Crystal  Symmetry  System  Method  Remark  Result
Y2Cu3Zn14(10-11) surface  R-3m  -  ML-r2SCAN  -  surface energy 1.32 J/m²
Pt3Pb7  Im-3m  neutral Pt vacancy, Pt-rich  ML-PBEsol  -  defect formation enthalpy ΔH_f 0.84 eV
ZnHfO3(121) surface  Pnma  -  ML-r2SCAN  -  r²SCAN adsorption energy of CO -0.75 eV
BaCaHfO4  Pnma  -  ML-HSE06  -  estimated band-gap energy 5.00 eV
Tl2S3  R-3  magnesium dopant on a thallium site, under the most favorable growth conditions for the defect  ML-r2SCAN with HSE06 band edges  further charges may be stable  formation energy with the Fermi level at midgap 0.70 eV
Mg4TiN4  P2/c  -  ML-HSE06  -  estimated band-gap energy 2.93 eV
Al0.5Ga0.5As/Hg0.5Zn0.3125Cd0.0625Mg0.125S on InP(001)  -  -  ML-HSE06 with spin–orbit coupling  this method failed a lab check  conduction-band offset (Hg0.5Zn0.3125Cd0.0625Mg0.125S minus Al0.5Ga0.5As) -0.94 eV
palladium in molybdenum at 450 K  -  -  ML-r2SCAN  -  ΔG_seg (bulk → GB) -1.20 eV